{"compound": "KAu3GeS4", "space_group": "P2_12_12_1", "method": "ML-r2SCAN", "effective mass of electrons [mₑ]": 0.56}
{"compound": "MgZrNb2O8", "space_group": "P2", "method": "ML-r²SCAN+rVV10", "effective mass of electrons [mₑ]": 3.7}
{"compound": "Cs2NpBr6", "space_group": "Fm-3m", "method": "ML-r²SCAN+rVV10", "effective mass of electrons [mₑ]": 7.9}
{"compound": "C6H12FTeO2", "space_group": "P2_1", "method": "ML-r²SCAN+rVV10", "effective mass of electrons [mₑ]": 6.4}
{"compound": "C24H16CoN10Se2", "space_group": "P-1", "method": "ML-r²SCAN+rVV10", "effective mass of electrons [mₑ]": 9.8}
{"compound": "Be9Al4In2Ge9As16P8", "space_group": "I-43m", "method": "ML-r²SCAN+rVV10", "effective mass of electrons [mₑ]": 0.38}
{"compound": "LiMnGaNiO4", "space_group": "Cm", "method": "ML-r²SCAN+U", "effective mass of electrons [mₑ]": 0.40}
{"compound": "NaTlPo", "space_group": "P4/nmm", "method": "ML-r²SCAN+rVV10", "effective mass of electrons [mₑ]": 0.232}